Estimated by a model fitted to DFT

Within surrogate r2SCAN+rVV10, a ZrGe2(010)/Gd3NbO7(010) junction (remark: this method failed a lab check: work of separation) is found to have a work per unit area to separate the interface into two free surfaces of 0.98 J/m2. a TlBiS2(01-12)/KLaO2(0001) junction was studied in surrogate r2SCAN+rVV10, where its work per unit area to separate the interface into two free surfaces equals 0.27 J/m2.